Q: What does ML-DD-RSH-CAM give for H_N in orthorhombic NH4SnBr3 (space group Pnma, No. 62) (remark: further charges may be stable)?
A: The transition level above valence band (+1/0) is 2.08 eV.